1. orthorhombic MgZrO₃ (magnesium zirconium trioxide) (space group Pnma), Mg diffusion via vacancies, ion charge: 2, path: the easiest: ML-r²SCAN on a learned potential's paths Em 2.40 eV
2. triclinic C₁₄H₁₆I₄O₃ (space group P1̄): ML-r²SCAN+rVV10 hole effective mass 3.9 m_e
3. orthorhombic Sr₃TaAs₃Po (space group Pnma), (100) surface plane: ML-r²SCAN+rVV10 ionization energy 4.10 eV
4. orthorhombic Zn₅V₄Al (space group Pmmn): ML-r2SCAN meta-GGA plasma frequency ωp 2.56 eV
5. triclinic Cs₂Bi₂O₅ (space group P1̄), (001) surface plane: ML-r²SCAN+rVV10 specific surface energy 0.32 J m⁻²
6. Sr4Ca6Y18V4O45 (space group P2/c): ML-r²SCAN+U electron band mass 12.4 m_e
7. trigonal ZrS₂ (zirconium disulphide) (space group P3̄m1), N at the S position, at the chemical potential limit most favorable to the defect: ML-r²SCAN+rVV10 with HSE06 band edges (remark: further charges may be stable) defect formation energy with EF halfway between the VBM and CBM 1.20 eV
8. orthorhombic ordered ZnTe₀.₇₅S₀.₂₅ (space group Pmn2₁), vacant S site: ML-r²SCAN with HSE06 band edges (remark: further charges may be stable) trap level Et − Ev (+1/0) 0.75 eV
9. monoclinic ZrS₃ (zirconium trisulphide) (space group P2₁/m), N at the S position, at the chemical potential limit most favorable to the defect: ML-r²SCAN+rVV10 with HSE06 band edges (remark: further charges may be stable) defect formation energy with EF halfway between the VBM and CBM 2.52 eV
10. baddeleyite-type HfO₂ (1̄11) with a K (110) overlayer: ML-r²SCAN+rVV10 with HSE06 band edges n-type Schottky barrier 0.71 eV
11. monoclinic Ba₃Sn₂MoO₉ (space group C2/m): ML-r²SCAN+U (remark: without LO-TO splitting) highest Γ-point phonon frequency 780 cm^-1
12. 1L MoSSe (Se side down) contacted by CoSi₂ (110): ML-r²SCAN+rVV10 with HSE06 band edges (remark: this method failed a lab check) n-type Schottky barrier 0.82 eV
13. K2Mn4Sn6AsP2O24 (space group P-1): ML-r²SCAN+U E_f -2.06 eV per atom
14. YPt₃/InP (110) metal-semiconductor junction: ML-r²SCAN with HSE06 band edges (remark: this method failed a lab check) n-type Schottky barrier 0.34 eV
15. MoRhSi (space group Pnma): ML-r2SCAN meta-GGA modulus of rigidity (G) 108 GPa
16. cubic Y₂Ca₆PtAg (space group Fm3̄m): ML-r2SCAN meta-GGA bulk modulus B 31.2 GPa
17. orthorhombic Sc₂Zr₃Ga₃ (space group Ibam): ML-r2SCAN meta-GGA E_f -0.54 eV per atom
18. monoclinic CsSiAsTe (space group C2/c): ML-r2SCAN meta-GGA Tr(κL)/3 of the isotopically pure material at 300 K (BTE, r2SCAN functional) 0.54 W/mK
19. tetragonal CeRhSr₄Si₂ (space group P4/mmm), (102) surface plane: ML-r2SCAN meta-GGA specific surface energy 0.62 J m⁻²
20. NbAl3InRe (space group I-43m): ML-r²SCAN+rVV10 estimated bandgap 0.00 eV
21. orthorhombic RbTlF₂ (space group Pmc2₁): ML-r2SCAN meta-GGA estimated bandgap 3.36 eV
22. tetragonal Zr₂Ni₂InBi (space group I4̄2d): ML-r2SCAN meta-GGA bulk modulus B 121 GPa
23. Co5Hg3AuSe3S8 (space group Cm): ML-r2SCAN meta-GGA bulk modulus B 80 GPa
24. WS₂ (0001) [P6₃/mmc]/HfO₂ (110) [Fm3̄m] heterostructure, fit 3: ML-r²SCAN+rVV10 with HSE06 band edges valence band offset ΔEv (positive if lower in the substrate) 1.04 eV
25. trigonal Hg₂BeZn₃P₄ (space group P3̄m1), (022̄1) surface plane: an ML model of the study of adsorption in HSE06 (starting from r²SCAN's structures) HSE06 adsorption energy of CO -0.36 eV
26. monolayer SnS2 on Cd(10-10): ML-r²SCAN+rVV10 energy per unit area to separate the interface into unrelaxed slabs 0.50 J m⁻²
27. amorphous Y53Si47 oxynitride with 21% N: ML-r2SCAN meta-GGA (remark: a learned potential made the glass) formation energy E_f -2.98 eV per atom
28. face-centered cubic platinum, W in dilute solid solution: ML-r2SCAN meta-GGA solution energy relative to the elemental solute -1.91 eV
29. film of Na (100) [Im3̄m] on Cu₂ZnGeTe₄ (001) [I4̄]: ML-r²SCAN+rVV10 with HSE06 band edges (remark: this method failed a lab check) n-type Schottky barrier -0.09 eV
30. trigonal La₂Cd₃ (space group P3̄m1), (011̄4) surface plane: ML-r²SCAN+rVV10 specific surface energy 0.98 J m⁻²
31. a-SiMgOx (Si:Mg = 52:48): an ML model of a learned potential mass density ρm 2.59 g/cc
32. 1L WSi₂N₄ contacted by TiTe₂: ML-r²SCAN+rVV10 energy per unit area to separate the interface into unrelaxed slabs 0.28 J m⁻²